Approximate values from a learned model for known or invented materials (not simulated directly):

We ran ML-r2SCAN on a neutral missing La atom in LaRh3B2 (P6/mmm, No. 191) (La-rich growth conditions) and found that its defect formation enthalpy ΔH_f is 2.5 eV.
When Rb2Li4NpTl2Se8 (C2/m, No. 12) is calculated with ML-r2SCAN+rVV10, the electron effective mass is 2.5 mₑ.
When a-Co67Nb20Hf13 is calculated with ML-r2SCAN (remark: a learned potential made the glass), the formation energy per atom is 0.0 eV/atom.
When the (130) CsScHgSe3 surface (Cmcm, No. 63) is calculated with ML-r2SCAN, the surface formation energy is 0.3 J/m².
We ran ML-r2SCAN on the (0001) LaPoF surface (P63/mmc, No. 194) and found that its ionization potential (IP) is 4.0 eV.
When KInAs4 (Pnma, No. 62) is calculated with ML-r2SCAN+rVV10, the hole effective mass is 0.5 mₑ.
When CsTlCl4 (Pnma, No. 62) is calculated with ML-r2SCAN+rVV10, the electron effective mass is 0.8 mₑ.
When a dilute Ti impurity in elemental tantalum (Im-3m, No. 229) is calculated with ML-r2SCAN, the solution energy relative to the elemental solute is 0.3 eV.
When Ir on In's site in InSbO4 (P21/c) is calculated with ML-r2SCAN with HSE06 band edges (remark: further charges may be stable), the trap level E_t − E_v (+/0) is 1.9 eV.
We ran ML-r2SCAN on the (010) RaSbO2Br surface (Cmcm, No. 63) and found that its ionization potential (IP) is 5.8 eV.
When the CoO-terminated PtCoO2(01−11)/Fe(110) interface is calculated with ML-r2SCAN+rVV10 (remark: this method failed a lab check), the ideal work of separation is 3.4 J/m².
We ran ML-r2SCAN on non-crystalline Se67Si33 (remark: a learned potential made the glass) and found that its ε_s is 5.8.
When LaSnO3 (P21/c) is calculated with ML-r2SCAN+rVV10, without spin-orbit coupling, averaged at 300 K, over all directions, the ⟨m_h*⟩ is 1.3 mₑ.
When rhombohedral BiI3(0001) on a monoclinic Ga2O3(100) substrate is calculated with ML-r2SCAN+rVV10 with HSE06 band edges, the valence band offset ΔE_v (positive if lower in Ga2O3) is 1.3 eV.
When Ba3SeS2 (P-3m1, No. 164) (T = 300 K) is calculated with ML-r2SCAN+rVV10, the isotopically pure κ_ph is 5 W m⁻¹ K⁻¹.
We ran ML-r2SCAN on the (021) RbKZnH4 surface (Cmcm, No. 63) and found that its surface formation energy is 0.2 J/m².